Estimated by a model fitted to DFT

3C-SiC (space group F-43m), nearest-neighbour configuration of Bi occupying one C site and the N_C substitutional defect | ML-HSE06 | energy gain upon Bi_C(0) + N_C(+1) + e⁻ → Bi_C–N_C(0): 0.44 eV
Sc2O3 (space group Ia-3), S on O moving with a neighbouring V_O carrying total charge 0, bixbyite | surrogate r2SCAN | migration barrier: 3.61 eV
β-Si3N4, silver at a silicon site next to carbon at a nitrogen site | ML-estimated HSE06 (remark: shallow levels aren't counted) | energy of the +1/0 transition below the conduction band bottom: 4.8 eV
wurtzite GaN (space group P63mc), first-neighbour pair formed by substitutional Ta on the Ga site and one Cd atom in place of a host Ga atom | ML-estimated HSE06 | pair binding energy (Cd_Ga(-1) + Ta_Ga(+1) → Cd_Ga–Ta_Ga(0)): 0.69 eV
HfZrO4 (space group Pc), one F atom in an interstitial position immediately neighbouring a vacancy on the O sublattice, an ordered alloy | estimated HSE06 (remark: shallow levels aren't counted) | +1/0 level relative to the VBM: 4.22 eV
orthorhombic Si2N2O, N replacing an O atom paired with interstitial Cr | ML-predicted HSE06 | binding energy of the -1 complex: 0.51 eV
ZnSe (space group F-43m), P migration by the interstitial mechanism, zinc-blende, charge +5 | ML-r2SCAN | migration barrier: 2.33 eV
θ-Al2O3 (space group C2/m), single O vacancy adjacent to Sc at a site normally held by Al | estimated HSE06 | binding energy (positive if they attract) (Sc_Al(0) + v_O(0) → Sc_Al–v_O(0)): 0.33 eV
ZnS (space group F-43m), migration of interstitial F, zinc-blende, charge +1 | estimated HSE06 | migration barrier: 1.87 eV
SnO2 (space group P42/mnm), interstitial As atoms in the +1 charge state, rutile | ML-HSE06 | diffusion barrier: 0.8 eV
germanium, As on Ge's site next to interstitial Mn | ML-HSE06 | E_B (neutral): 0.3 eV
sphalerite ZnTe, single Nb atom replacing Zn directly beside F on the Te sublattice | estimated HSE06 (remark: shallow levels aren't counted) | position of the +1/0 level above the VBM: 1.25 eV
zinc-blende InP, Y on the In sublattice adjacent to the Cd_In substitutional defect | ML-estimated HSE06 | stabilization energy of the pair in Cd_In(-1) + Y_In(0) → Cd_In–Y_In(-1): 0.01 eV
rhombohedral LaAlO3, substitutional Ni on the La sublattice beside Mg substituting for Al | ML-predicted HSE06 (remark: shallow levels aren't counted) | -3/-4 level, VBM-referenced: 4.97 eV
silicon, nearest-neighbor pair of a Ni_i interstitial and a Pd atom occupying a Si site | ML-predicted HSE06 | neutral complex dissociation energy: 0.5 eV
GeO2 (space group P42/mnm), N_O with a neighbouring V_O, q = -1, rutile | ML-r2SCAN | activation energy for migration: 3.68 eV
AlN, +3 state of Y interstitial, wurtzite | surrogate r2SCAN | migration energy: 1.64 eV
SiGe (space group F-43m), S_int^+1, ordered zinc-blende | surrogate r2SCAN | energy barrier for diffusion (excluding formation): 1.35 eV
wurtzite ZnO, Te at an O site paired with Y substituting for Zn | ML-HSE06 | Fermi-level-dependent binding energy at mid-gap: 0.03 eV
β-Ga2O3 (space group C2/m), nearest-neighbor pair of a sodium interstitial and a germanium atom occupying a gallium site | ML-HSE06 | binding energy (positive if they attract) (Ge_Ga(+1) + Na_i(+1) → Ge_Ga–Na_i(+2)): -0.37 eV
alpha-quartz SiO2 (space group P3221), K-on-Si substitution in the first coordination shell of the C_Si substitutional defect | estimated HSE06 | binding energy (positive if they attract) (C_Si(+1) + K_Si(+1) → C_Si–K_Si(+2)): 1.55 eV
rutile (TiO2), Na on Ti's site next to Nb on Ti's site | estimated HSE06 | binding energy in the neutral charge state: 3.1 eV
diamond, N_C substitutional defect with K substituting for C as its nearest neighbour | ML-HSE06 (remark: shallow levels aren't counted) | ε(0/-1) above the valence band maximum: 2.07 eV
zinc-blende GaP, vacancy-mediated F_P (V_P partner) in charge state -1 | estimated r2SCAN | migration barrier: 2.59 eV
monoclinic ZrO2 (space group P21/c), N replacing an O atom beside As substituting for Zr | ML-estimated HSE06 | charge-conserving binding energy for As_Zr(+1) + N_O(-1) → As_Zr–N_O(0): 1.08 eV
InGaZnO4 (space group P2/m), complex of a Li_In substitution and a K atom at an interstitial site, an ordered alloy | estimated HSE06 | binding energy (positive if they attract) (between neutral defects): 3.31 eV
BeO, interstitial Ti atom, q = +4, wurtzite | estimated r2SCAN | rate-limiting migration barrier: 2.33 eV
zinc-blende GaAs, Se_As substitution paired with a Si_Ga substitution | ML-predicted HSE06 | binding energy (positive if they attract) (Se_As(+1) + Si_Ga(+1) → Se_As–Si_Ga(+2)): -0.57 eV
TiN (space group Fm-3m), vacancy-mediated bromine diffusion, rock-salt, on N's site, paired with a vacancy of N | ML-predicted r2SCAN | migration barrier: 3.56 eV
Y2O3, Cd_Y–V_Y pair in charge state -3, bixbyite | surrogate r2SCAN | migration barrier: 2.52 eV
InGaAs2 (space group P-4m2), interstitial Co atom, q = 0, ordered zinc-blende | surrogate r2SCAN | migration barrier: 0.32 eV
bulk hexagonal BN, C substituting for N and Si substituting for B on neighbouring sites | ML-predicted HSE06 (remark: shallow levels aren't counted) | location of ε(0/-1) above the valence band edge: 4.93 eV